1. Y8Si3Te4S (R-3m): ML-r2SCAN+rVV10 predicted E_g 0.00 eV
2. Ga₂Ag₃ (P3̄): ML-r2SCAN predicted E_g 0.00 eV